Estimates, from a fitted model

# ML-estimated elastic stiffness constant C44 [GPa]; ML-estimated total thermal conductivity [W/m·K]
TbFe0.2Mn0.8PO (P4/nmm): 48.8, 3.0
MnRu: 143, 38
Cu$_{0.93}$Au$_{0.07}$ (Fm$\bar{3}$m): 75, 250
Ba$_{0.92}$Sr$_{0.08}$TiO$_{3}$: 70, 3.7
Cr$_{4}$SrK$_{4}$H$_{2}$O$_{16}$: 13.5, 1.4
Zn$_{2}$Ge: 39.9, 21
Ta$_{0.9}$W$_{0.1}$: 85, 41
Mg0.16Fe0.84Se: 19.2, 2.0
Ni$_{2.24}$Si$_{0.8}$Al$_{0.88}$Ta$_{0.08}$ (Pm$\bar{3}$m): 101, 8
PtFeO (P$\bar{6}$2c): 53, 14
Sn$_{2}$Ni$_{2}$CaLi$_{2}$: 40.3, 19
Al$_{0.8}$Co$_{6.32}$W$_{0.44}$Nb$_{0.44}$: 127, 15
MoNbBi0.2V0.8: 60, 24
Rb$_{0.75}$Cs$_{0.25}$I: 3.81, 1.0
Ag$_{0.48}$In$_{0.52}$: 23.6, 73
Cu$_{2}$CoGe: 84, 36